* Mg6Zn4Rh15Se5 in #164: ML-r2SCAN interband ε2 (0.75 eV) 40.4
* Zr2CuZn3 in #69: ML-r2SCAN interband ε2 (0.75 eV) 30.9
* Pd5Ir in C2/m: ML-r2SCAN interband ε2 (0.75 eV) 91
* La4RhNSe2 in P2/m: ML-r2SCAN+rVV10 interband ε2 (0.75 eV) 11.9
* Ba3Sn3Al2 in Cmcm: ML-r2SCAN interband ε2 (0.75 eV) 17.7
* Nb2TaIr in #123: ML-r2SCAN interband ε2 (0.75 eV) 66
* Bi2Sc2As2O in #139: ML-r2SCAN interband ε2 (0.75 eV) 17.3
* MoNi13Zn2 in #139: ML-r2SCAN interband ε2 (0.75 eV) 86
* Ca3MgMn2 in #87: ML-r2SCAN interband ε2 (0.75 eV) 43.9
* Cu3S2O in #44: ML-r2SCAN interband ε2 (0.75 eV) 23.7
* Sr3YMn4 in #123: ML-r2SCAN interband ε2 (0.75 eV) 32.3
* CoPd3Cu2 in #123: ML-r2SCAN interband ε2 (0.75 eV) 49.3
* Ta2Ti2GaAgPd12 in #12: ML-r2SCAN interband ε2 (0.75 eV) 41.9
* BaZr2Re in #160: ML-r2SCAN interband ε2 (0.75 eV) 37.9
* Pd2PtSe6 in #12: ML-r2SCAN+rVV10 interband ε2 (0.75 eV) 10.9
* Mn2InN in R3m: ML-r2SCAN interband ε2 (0.75 eV) 39.1